Properties predicted by machine learning for possibly hypothetical materials (not simulated directly):

[ML-r2SCAN+rVV10] R-3c Ga₂O₃(0001) with a F-43m BeTe(111)A overlayer, coincidence cell 2 (remark: this method failed a lab check): work of separation (WoS) = 1.89 J/m2
[ML-r2SCAN+rVV10] Cmcm ZrSi₂(021) with a P6₃/mmc Re(0001) overlayer (remark: this method failed a lab check): work of separation (WoS) = 4.10 J/m2
[ML-r2SCAN+rVV10] I41/amd Sn(100) on I4/mmm Y2BiO2(101) (remark: this method failed a lab check): work of separation (WoS) = 0.89 J/m2
[ML-r2SCAN+rVV10] P6/mmm VB₂(10-11) with a P6₃/mmc InGaO₃(10-12) overlayer (remark: this method failed a lab check): work of separation (WoS) = 1.98 J/m2
[ML-r2SCAN+rVV10] R-3m NaScO2(0001) on P63/m Nb3Se4(10-10) (remark: this method failed a lab check): work of separation (WoS) = 1.19 J/m2
[ML-r2SCAN+rVV10] Pnma BaCO₃(100) with a P4₂/mnm RuO₂(110) overlayer (remark: this method failed a lab check): work of separation (WoS) = 0.96 J/m2
[ML-r2SCAN+rVV10] I-42d CuGaSe₂(101) with a Fm-3m Pt(111) overlayer (remark: this method failed a lab check): work of separation (WoS) = 1.82 J/m2
[ML-r2SCAN+rVV10] F-43m GaAs(100) with a P6₃/mmc MoS₂(0001) overlayer (remark: this method failed a lab check): work of separation (WoS) = 0.34 J/m2